ML estimates for known or invented materials (not simulated directly)

crystal & space group & theory & K_0 [GPa] \\
\hline
CaPt2Zr & P4/mmm, No. 123 & ML-DFT-r2SCAN & 109 \\
Ca4Fe3Mn2O13Sb & C2/c, No. 15 & ML-r2SCAN+U & 141 \\
LiGeSeS & P21/c & ML-r2SCAN+rVV10 & 26.4 \\
As6SrZn8 & R-3, No. 148 & ML-r2SCAN+rVV10 & 65 \\
BrCr4F3S2Se2 & P-1, No. 2 & ML-r2SCAN+rVV10 & 43.1 \\
MgNb4Te8 & Pm, No. 6 & ML-DFT-r2SCAN & 43.1 \\
AgBaGdO3 & Immm, No. 71 & ML-r2SCAN+U & 93 \\
FeMn14Pd & P4/mmm, No. 123 & ML-DFT-r2SCAN & 87 \\
Cs8F24LiMn6Y & Pm-3, No. 200 & ML-DFT-PBEsol & 48.3 \\
CsF4Mn & P4/mmm, No. 123 & ML-r2SCAN+U & 45.1 \\
Al4Bi10Cs3Ga9 & Pm-3, No. 200 & ML-r2SCAN+rVV10 & 40.2 \\
CuInZn & Amm2, No. 38 & ML-DFT-r2SCAN & 88 \\